an ML model of a learned potential predicts that amorphous GaSiAsSe (atomic ratio Ga:Si:As:Se = 15:8:16:61) has a mass per unit volume of 4.12 g/cm^3.

ML-r2SCAN predicts that Ti₃Cu₂Sc (#10) has a predicted band gap of 0.00 eV.

ML-r²SCAN with HSE06 band edges predicts that Na vacancy in KNaLiP7 (P212121) (in the growth that favours it most) (remark: further charges may be stable) has a defect formation energy at mid-gap of 0.43 eV.

ML-r²SCAN+rVV10 gives a Ge₂TeS(001) slab (#11) (from the bulk band edges) an ionization energy of 4.52 eV.